non-crystalline Ti–Al–Si–O (17.5 at.% Ti, 9.8 at.% Al, 7.7 at.% Si and 65 at.% O) by ML-DFT-r2SCAN (remark: a learned potential made the glass) => formation energy E_f -3.0 eV per atom
non-crystalline Si–Al–Y–Ti–O (21.2 at.% Si, 6 at.% Al, 5.6 at.% Y, 2.5 at.% Ti and 64.7 at.% O) by ML-DFT-r2SCAN (remark: a learned potential made the glass) => zero-frequency dielectric constant 7.0
triclinic C4H12B10O4 (#2), (001) facet, from the bulk band edges by ML-DFT-r2SCAN => ionization potential 6.7 eV
Au (Fm-3m), dilute Zn solute by ML-DFT-r2SCAN => solution energy relative to the elemental solute -0.5 eV
tetragonal Al2CuAgTe4 (#121), nickel replacing silver (Ni_Ag) by ML-DFT-HSE06 (remark: further charges may be stable) => donor level (+/0) above Ev 0.2 eV
a-HfO2–largely disordered Tl3Hf interface, with 2 interfacial O atoms per nm² by ML-DFT-r2SCAN (remark: a learned potential made the glass) => unrelaxed Wad 2.5 J/m²
orthorhombic GaPbSr5N3 (#62) by ML-r2SCAN+rVV10 => modulus of rigidity 30 GPa
a-AlFeB (atomic ratio Al:Fe:B = 82:10:8) by ML-DFT-r2SCAN (remark: a learned potential made the glass) => mass density ρm 3.5 g cm⁻³
monoclinic WAlO4 (#12), nitrogen replacing oxygen (N_O), at the chemical potential limit most favorable to the defect by ML-r2SCAN with HSE06 band edges (remark: further charges may be stable) => midgap formation energy 1.2 eV
monoclinic VBe2TeO5 (#11) by ML-DFT-r2SCAN => K0 94 GPa
Ca4CTe3 (P63/mmc), (10-14) surface by ML-DFT-PBEsol => surface energy σ 0.5 J/m²
film of Al(111) on InTaO4(010) by ML-r2SCAN+rVV10 (remark: this method failed a lab check) => work of separation (WoS) 1.6 J/m²
LaNi2(110) (Fd-3m) on top of Ba2ZrO4(001) (I4/mmm) by ML-r2SCAN+rVV10 with HSE06 band edges (remark: this method failed a lab check) => electron barrier height 0.4 eV
monoclinic GaInMn2SiTe3Se4 (#9), at 300 kelvin by ML-r2SCAN+rVV10 => κL (isotopically pure) 2.0 W/(m·K)
triclinic Ga7BiAg8O16 (#1), (110) facet by ML-r2SCAN+rVV10 => surface energy σ 1.0 J/m²
Mo(110)/monolayer InSe by ML-r2SCAN+rVV10 => work per unit area to rigidly separate the interface 4.1 J/m²
rhombohedral calcium stannate (#167) by ML-DFT-r2SCAN (remark: without LO-TO splitting) => ω_max(Γ) 741 cm⁻¹
KCuO2(110) (Cmcm) with a MnAl(001) (P4/mmm) overlayer by ML-r2SCAN+rVV10 (remark: this method failed a lab check) => work of interfacial separation 3.8 J/m²
cubic magnesium selenide (#225), vanadium replacing magnesium by ML-r2SCAN with HSE06 band edges (remark: further charges may be stable) => donor level (+/0) above Ev 1.0 eV
triclinic Hf2HgO5 (#2) by ML-r2SCANh => static εr 16
two-layer CuTeP2Se6 by ML-r2SCAN+rVV10 (remark: this method failed a lab check) => interlayer separation energy 0.28 J/m²
Cu4ZrSe4 (I-42m) by ML-r2SCAN+rVV10 => mh 1.5 m_e
NbIr3–4H-SiC(0001) interface by ML-r2SCAN with HSE06 band edges (remark: this method failed a lab check) => electron barrier height 1.9 eV
Fm-3m LaBi(100) on Imma Zn2SnO4(001) [spinel (100)] by ML-r2SCAN+rVV10 with HSE06 band edges (remark: this method failed a lab check) => electron barrier height -0.1 eV